## Mg3Ag2Ni (No. 123)
ML-DFT-r2SCAN results
reflectance at a wavelength of 633 nm: 66 %

## La2Ag4Mn3Au (No. 115)
ML-DFT-r2SCAN results
reflectance at a wavelength of 633 nm: 60 %

## MgIn3Bi2Au5 (No. 123)
ML-DFT-r2SCAN results
reflectance at a wavelength of 633 nm: 79 %

## ScRhNi2 (No. 38)
ML-DFT-r2SCAN results
reflectance at a wavelength of 633 nm: 58 %